# Surrogate-model predictions (not first-principles results)

Mg2Al6InAgSe13 (Pnma)
functional: ML-DD-r2SCANH with spin-orbit coupling
predicted energy gap: 2.95 eV

NiGa deposited on Si(111)
functional: ML-r2SCAN with HSE06 band edges
remark: this method failed a lab check
n-type Schottky barrier height: 0.56 eV

a-SiO2/a-HfO2 heterostructure with a ternary oxide interlayer of 75 cation% La and 25 cation% C
functional: ML-DFT (r2SCAN)
remark: a learned potential made the glass; this method failed a lab check; the HfO2 is largely crystalline
threshold voltage shift: -0.615 V

Mg2Bi6In7 (P31m)
functional: ML-DFT (r2SCAN)
shear modulus μ: 9.4 GPa

ordered Si10.5Ge1.5HgAs11 (R3c, rhombohedral), Si monovacancy (V(Si)), at the allowed chemical potentials that minimize its formation energy
functional: ML-r2SCAN with HSE06 band edges
remark: further charges may be stable
E_form (EF at midgap): 1.41 eV

Ag2GeTe2S (Cmc21), N on Te's site, in the growth that favours it most
functional: ML-r2SCAN+rVV10 with HSE06 band edges
remark: further charges may be stable
E_form (EF at midgap): 3.11 eV

LiMnVF6 (P42nm, tetragonal)
functional: ML-r2SCAN+U
shear modulus μ: 29.4 GPa

HfTi4C4As (P-6m2, hexagonal)
functional: ML-DFT (r2SCAN)
bulk modulus B0: 220 GPa

Sc3HfRu4 (R-3m, rhombohedral)
functional: ML-DFT (r2SCAN)
predicted energy gap: 0.00 eV

non-crystalline FeNiBC (atomic ratio Fe:Ni:B:C = 72:15:9:4)
functional: ML-DFT (r2SCAN)
remark: a learned potential made the glass; the modulus is about 15% above a fully relaxed glass's
Young's modulus of elasticity: 152 GPa

R-3 MnTiO3(01-12) on P4/nmm PbClF(001)
functional: ML-r2SCAN+rVV10 with HSE06 band edges
Ev(MnTiO3) - Ev(PbClF): 1.63 eV

CrB on InAlAs2(110)
functional: ML-r2SCAN with HSE06 band edges
remark: this method failed a lab check
n-type Schottky barrier height: 0.33 eV

Cu2MgGeTeS3 (Cm), Te vacancy
functional: ML-DD-RSH-CAM
remark: further charges may be stable
charge-state transition level (0/-1) referenced to the VBM: 1.66 eV

GaTeS glass (atomic ratio Ga:Te:S = 13:46:41)
functional: ML-r2SCAN+rVV10
remark: a learned potential made the glass
energy of formation ΔEf: -0.15 eV per atom

Zr16.7Ta7.1Te4.5Hf3.9O67.8 glass
functional: ML-r2SCAN+rVV10
remark: a learned potential made the glass
energy of formation ΔEf: -3.16 eV per atom

ScGe on Si(111), with segregated Li
functional: ML-r2SCAN with HSE06 band edges
remark: this method failed a lab check
n-type Schottky barrier height: 0.32 eV